Neural-network predictions for known or invented materials

[ML-r2SCAN] BaAl₂Cl₈ in P2/c: r2SCAN-calculated gap in the absence of spin-orbit effects = 6.2 eV
[ML-r2SCAN] C₉H₁₀AsNO₄ in P1̄: r2SCAN-calculated gap in the absence of spin-orbit effects = 3.2 eV
[ML-r2SCAN] Ba7NbSi2N9 in P21/m: r2SCAN-calculated gap in the absence of spin-orbit effects = 1.8 eV
[ML-r2SCAN] SnScGaS4 in P21/m: r2SCAN-calculated gap in the absence of spin-orbit effects = 1.3 eV
[ML-r2SCAN] Ca₂B₂Se₂S₃ in P3̄m1: r2SCAN-calculated gap in the absence of spin-orbit effects = 2.4 eV
[ML-r2SCAN] Ba2CuScO3Se in P4/nmm: r2SCAN-calculated gap in the absence of spin-orbit effects = 2.0 eV
[ML-r2SCAN] Sr₄In₂S₅ in R3̄m: r2SCAN-calculated gap in the absence of spin-orbit effects = 1.6 eV
[ML-r2SCAN] Lu(BrO₃)(OH)₂ in P2₁: r2SCAN-calculated gap in the absence of spin-orbit effects = 4.5 eV
[ML-r2SCAN] Ca₂Sn in Fm3̄m: r2SCAN-calculated gap in the absence of spin-orbit effects = 0.8 eV
[ML-r2SCAN] LaTaRh₂Sn₂ in Pmn2₁: r2SCAN-calculated gap in the absence of spin-orbit effects = 0.5 eV
[ML-r2SCAN] Na₅GeAs₃ in P2₁/c: r2SCAN-calculated gap in the absence of spin-orbit effects = 1.0 eV
[ML-r2SCAN] Mg6N2Se3 in I4/mmm: r2SCAN-calculated gap in the absence of spin-orbit effects = 2.2 eV
[ML-r2SCAN] KZnH3 in P212121: r2SCAN-calculated gap in the absence of spin-orbit effects = 4.4 eV
[ML-r2SCAN] La₃Nb₂B₂O₁₀ in Pbcm: r2SCAN-calculated gap in the absence of spin-orbit effects = 0.7 eV
[ML-r2SCAN] K7CaY2B15O30 in R32: r2SCAN-calculated gap in the absence of spin-orbit effects = 5.0 eV
[ML-r2SCAN] Li4AcTi11ZnAsO25 in P-1: r2SCAN-calculated gap in the absence of spin-orbit effects = 1.8 eV
[ML-r2SCAN] CaTePH3O8 in P212121: r2SCAN-calculated gap in the absence of spin-orbit effects = 4.6 eV
[ML-r2SCAN] K₂Ca₂GeBr₄Cl₆ in Pmm2: r2SCAN-calculated gap in the absence of spin-orbit effects = 2.0 eV
[ML-r2SCAN] RbCaVO4 in P21/m: r2SCAN-calculated gap in the absence of spin-orbit effects = 4.3 eV
[ML-r2SCAN] KSr₈PaO₁₉ in Immm: r2SCAN-calculated gap in the absence of spin-orbit effects = 3.0 eV
[ML-r2SCAN] CuAs4O3Cl in Pbcm: r2SCAN-calculated gap in the absence of spin-orbit effects = 1.9 eV
[ML-r2SCAN] Ra3Sr2ZnS6 in C2/m: r2SCAN-calculated gap in the absence of spin-orbit effects = 2.5 eV
[ML-r2SCAN] BaRaCd₂Sb₂O in P1̄: r2SCAN-calculated gap in the absence of spin-orbit effects = 0.8 eV
[ML-r2SCAN] ZrTeO4 in C2/c: r2SCAN-calculated gap in the absence of spin-orbit effects = 2.9 eV